# Values estimated by a neural network for materials that may not exist (not calculations)

[ML-r2SCAN with HSE06 band edges] C12H32CaO19 (C2, no. 5), antisite carbon on the calcium sublattice, at the allowed chemical potentials that minimize its formation energy (remark: further charges may be stable): defect formation enthalpy with the Fermi energy at midgap = 2.6 eV
[ML-DFT-r2SCAN] La2Ag4IrF (P-3m1): intraband plasma frequency = 3.3 eV
[ML-DFT-r2SCAN] Tb2FeGa6 (Fm-3m, no. 225) (remark: 4f levels left out): predicted energy band gap = 0.0 eV
[ML-r2SCAN+rVV10] Np6Pd3Pt3Se11 (Pm, no. 6): predicted energy band gap = 0.0 eV
[ML-DFT-r2SCAN] Y5Ga8Co5Cu12 (Pmm2): ΔEf = -0.3 eV/atom
[ML-r2SCAN+rVV10 with HSE06 band edges] Sr2Ge2Se5 (P21/c, no. 14), bromine dopant on a selenium site, at the allowed chemical potentials that minimize its formation energy (remark: further charges may be stable): defect formation enthalpy with the Fermi energy at midgap = 0.6 eV
[ML-r2SCAN+rVV10] amorphous Ga–Te–Se (17 at.% Ga, 74 at.% Te and 9 at.% Se) (remark: a learned potential made the glass): mass density = 5.5 g/cm^3
[ML-DFT-r2SCAN] Rh (Fm-3m), dilute Ag solute: solution energy E_sol (elemental solute reference) = 1.1 eV
[ML-DFT-r2SCAN] In in the Au matrix (T = 600 K): segregation free energy at grain boundaries (ΔF_seg) = -0.3 eV
[ML-DFT-r2SCAN] NaRh2(P2O7)2 (P-1, no. 2): intraband plasma frequency = 0.8 eV
[ML-r2SCAN+rVV10 with HSE06 band edges] Bi4Te5Se (P2/m, no. 10), missing bismuth atom (remark: further charges may be stable): acceptor ionization energy (0/1-) = 0.1 eV
[ML-DFT-r2SCAN] TaFeC (Pnma, no. 62), single Fe ↔ Ta site swap, charge: 0: formation energy of a pair of neighbouring anti-site defects = 2.4 eV